Task: estimate the ML-r2SCAN+U and HSE06 result for monoclinic La2FeVO6 (C2, no. 5).
Answer: static relative permittivity 32.2

Q: What does ML-r2SCAN with HSE06 band edges give for Zr2Si deposited on InGaP2 (001) (remark: this method failed a lab check)?
A: The electron barrier height is 0.75 eV.